Machine-learning estimates for real and hypothetical materials (not first-principles results):

Within ML-r2SCAN with HSE06 band edges, F substituting for O in Ca3SiO (Imma, #74) (remark: further charges may be stable) is found to have a charge-state transition level (+/0) referenced to the VBM of 0.6 eV.

Within ML-DFT (r2SCAN), amorphous Al64K20Ni16 oxide (remark: a learned potential made the glass) is found to have a static k value of 8.

Ca-terminated CaSnO3(010) covered by CoAl(110) was studied in ML-r2SCAN+rVV10 (remark: this method failed a lab check), where its W_sep equals 1.1 J m⁻².

Within ML-DFT (r2SCAN), SnRh3CaGe (P-6m2, #187) is found to have a bulk modulus of 139 GPa.

KCl(100) on BaO(100) was studied in ML-r2SCAN+rVV10 with HSE06 band edges, where its barrier height for holes going from the film to the substrate equals -2.7 eV.

Within ML-HSE06 + spin-orbit coupling, Al0.875Ga0.125As0.8125Sb0.1875/ZnS on Ge(110) (remark: this method failed a lab check) is found to have a barrier height for electrons going from the first layer to the second layer of -0.1 eV.

Within ML-HSE06 + spin-orbit coupling, the InGaAs (In fraction 0.875)/In0.8125Al0.1875As0.875Sb0.125 heterojunction, coherently strained to (001)-oriented AlAs0.375Sb0.625 (remark: this method failed a lab check) is found to have a barrier height for electrons going from the first layer to the second layer of 0.2 eV.

Within ML-r2SCAN+rVV10, CaGeAs (P21/c, #14) is found to have a free-carrier plasma frequency of 1.1 eV.